Estimates, from a fitted model

For each compound: ML-estimated hardness [GPa]; ML-estimated volume per atom [Å³]
Tl$_9$Sb$_{0.97}$B$_{0.03}$S$_6$ = 0.57 28
Tl2Sn(SbSe3)2 = 0.51 29
Ga3AsSe3 = 4.10 24
Ti$_2$Cu$_{2.96}$Ag$_{0.04}$ = 3.37 13.8
TaN0.9216O0.0384 = 28.4 10.9
La0.68Ce0.32Sn3 = 1.19 27
Co19Ge12 (space group C2) = 7.0 12.3
Mg$_{0.928}$Ge$_{0.072}$Ni = 4.81 14.6
Y$_3$Gd$_5$O$_{12}$ = 8.1 15.4
Cs$_2$GeBi$_2$S$_6$ = 1.05 30
Re$_{0.2}$Mo$_{0.8}$C (space group Fm-3m) = 23.5 10.3
diphosphorus trisulfide = 0.53 23
Y$_2$Cu$_3$Si$_6$ = 7.9 16.4
RbBr0.08Cl0.92 = 0.110 36
Ti$_{0.56}$Al$_{0.44}$N = 25.4 9.3
selane = 0.82 17.2